tetragonal As6Ba3Ga4Re7Tb4 [P4/mbm, #127] by ML-r2SCAN -> formation energy -0.74 eV/atom
orthorhombic AlNb6W5 [Immm, #71] by ML-r2SCAN -> formation energy -0.07 eV/atom
monoclinic C2CaCs2Si6 [C2/c, #15] by ML-r2SCAN -> formation energy -0.11 eV/atom
tetragonal Ba8Co3PtSb12 [P-4m2, #115] by ML-r²SCAN+rVV10 -> formation energy -0.82 eV/atom
monoclinic F4PtSn [C2/c, #15] by ML-r2SCAN -> formation energy -1.95 eV/atom
rhombohedral Co7Lu2N9 [R-3, #148] by ML-HSE06 -> formation energy -0.23 eV/atom
trigonal Al10Cd5Mg2Na7 [P31m, #157] by ML-r²SCAN+rVV10 -> formation energy -0.05 eV/atom
triclinic Cl8CsRb5 [P-1, #2] by ML-r²SCAN+rVV10 -> formation energy -2.07 eV/atom
ScCu2AgBi2 [I-4m2] by ML-r2SCAN -> formation energy -0.18 eV/atom
triclinic In4LiMg5 [P-1, #2] by ML-r2SCAN -> formation energy -0.13 eV/atom
monoclinic BiLaMgO6Si [Pc, #7] by ML-r2SCAN -> formation energy -2.78 eV/atom
trigonal GeO6SeSr [P312, #149] by ML-r2SCAN -> formation energy -1.75 eV/atom